Task: estimate the ML-r2SCANh result for Ga<sub>2</sub>SSe<sub>2</sub> in I4<sub>1</sub>md, No. 109.
Answer: high-frequency dielectric constant 5.0

Task: estimate the ML-HSE06 hybrid DFT result for Sr<sub>2</sub>Al<sub>2</sub>Se<sub>5</sub> in Pbca, No. 61.
Answer: high-frequency dielectric constant 5.1

Task: estimate the ML-r2SCAN meta-GGA result for monoclinic NdPO<sub>4</sub>.
Answer: r2SCAN electronic dielectric constant 3.3

Task: estimate the ML-r2SCAN meta-GGA result for K3Ca2Mg3Po2H18Ir3 in C2221.
Answer: high-frequency dielectric constant 4.7

Q: What does ML-r2SCAN meta-GGA give for CdPoTeO6 in P312?
A: The high-frequency dielectric constant is 4.8.

Q: What does ML-PBE0 give for orthorhombic Sc4SrRaO8 in Pmc2_1?
A: The high-frequency dielectric constant is 4.0.

Task: estimate the ML-HSE06 hybrid DFT result for ZnNiO<sub>3</sub> in P-1, No. 2.
Answer: high-frequency dielectric constant 7.5

Task: estimate the ML-r2SCAN meta-GGA result for YGaMoO<sub>6</sub> in Pc, No. 7.
Answer: high-frequency dielectric constant 5.2

Q: What does ML-r2SCAN+U+rVV10 and HSE06 give for Tl<sub>2</sub>InSn<sub>4</sub>Ge<sub>2</sub>F<sub>18</sub> in Pm, No. 6?
A: The high-frequency dielectric constant is 3.0.

Task: estimate the ML-HSE06 hybrid DFT result for In<sub>3</sub>SbS<sub>3</sub> in Cm, No. 8.
Answer: high-frequency dielectric constant 7.2

Task: estimate the ML-HSEsol result for Mg<sub>2</sub>Ge in Fm-3m, No. 225.
Answer: high-frequency dielectric constant 13

Task: estimate the ML-r2SCAN meta-GGA result for Ti9Si9N14O8 in Cm.
Answer: r2SCAN electronic dielectric constant 8

Q: What does ML-HSE06 hybrid DFT give for NiKRhF6 in P-31m?
A: The high-frequency dielectric constant is 2.3.

Task: estimate the ML-r2SCAN meta-GGA result for Sc2Fe4Te3O18 in P42/mnm.
Answer: r2SCAN electronic dielectric constant 5.1

Q: What does ML-r2SCAN meta-GGA give for CaAl<sub>2</sub>S<sub>4</sub> in P-1, No. 2?
A: The r2SCAN electronic dielectric constant is 4.5.

Q: What does ML-HSE06 hybrid DFT give for LiBe<sub>7</sub>Ga<sub>7</sub>Si<sub>7</sub>P<sub>24</sub> in P2<sub>1</sub>, No. 4?
A: The high-frequency dielectric constant is 9.

Task: estimate the ML-r2SCAN meta-GGA result for Y<sub>2</sub>BeO<sub>4</sub> in Pnma, No. 62.
Answer: r2SCAN electronic dielectric constant 3.5

Q: What does ML-r2SCAN meta-GGA give for CsTlRe<sub>2</sub>O<sub>8</sub> in I-4, No. 82?
A: The high-frequency dielectric constant is 3.0.

Task: estimate the ML-HSE06 hybrid DFT result for LaBiSO<sub>6</sub> in P2<sub>1</sub>2<sub>1</sub>2<sub>1</sub>, No. 19.
Answer: high-frequency dielectric constant 3.8

Task: estimate the ML-HSE06 hybrid DFT result for KV3Bi2WSe2O12 in R-3c.
Answer: high-frequency dielectric constant 4.7

Task: estimate the ML-r2SCAN and r2SCAN+rVV10 result for Ca<sub>3</sub>GeSe<sub>2</sub>S<sub>2</sub> in Pmn2<sub>1</sub>, No. 31.
Answer: high-frequency dielectric constant 7.7

Task: estimate the ML-r2SCAN meta-GGA result for Ta<sub>12</sub>WO<sub>33</sub> in C2, No. 5.
Answer: high-frequency dielectric constant 4.6

Q: What does ML-r2SCANh give for Ta<sub>2</sub>MoO<sub>8</sub> in Cmcm, No. 63?
A: The high-frequency dielectric constant is 4.6.

Q: What does ML-r2SCAN meta-GGA give for CaSc2O4 in Fd-3m?
A: The high-frequency dielectric constant is 3.8.